Learned estimates of DFT results for possibly hypothetical materials

## Nb3Se4 on GaAs(001)
ML-DFT-r2SCAN results
interface energy per unit area: 0.83 J m⁻²

## YAu in contact with GaP (110)
ML-DFT-r2SCAN results
interface energy per unit area: -0.38 J m⁻²

## ErZn12 in contact with BeTe (110)
ML-DFT-r2SCAN results
interface energy per unit area: 0.56 J m⁻²

## TiB2 in contact with AlN (0001)
ML-DFT-r2SCAN results
interface energy per unit area: 2.52 J m⁻²

## K on α-Ga2O3(0001)
ML-DFT-r2SCAN results
interface energy per unit area: -1.03 J m⁻²

## ScZn in contact with Si (110)
ML-DFT-r2SCAN results
interface energy per unit area: -0.13 J m⁻²

## ZrMo2 in contact with Si (111), with interfacial W
ML-DFT-r2SCAN results
interface energy per unit area: -0.04 J m⁻²

## YGe in contact with AlGaAs2 (001)
ML-DFT-r2SCAN results
interface energy per unit area: -0.42 J m⁻²

## K on β-Ga2O3(-201)
ML-DFT-r2SCAN results
interface energy per unit area: -1.27 J m⁻²

## ScNiGa2 in contact with InAlAs2 (001)
ML-DFT-r2SCAN results
interface energy per unit area: 0.36 J m⁻²

## PtGa2 in contact with InAlAs2 (001)
ML-DFT-r2SCAN results
interface energy per unit area: 0.79 J m⁻²

## La2Ni3 on β-Ga2O3(001)
ML-DFT-r2SCAN results
interface energy per unit area: -3.33 J m⁻²